Approximate values from a learned model (not calculations):

crystal; space group; theory; result
Zn2HgP2S8; P-3m1; ML-HSE; ε_inf 5.10
SnSrBaSe4; Ama2; ML-r2SCAN and r2SCAN+rVV10; ε_inf 5.45
BaLaCo3O8; R-3m; ML-HSE; ε_inf 5.59
SrSb2O6 (strontium metaantimonate); P4_2/mnm; ML-r²SCAN; clamped-ion permittivity ε∞ computed with the r2SCAN functional 3.71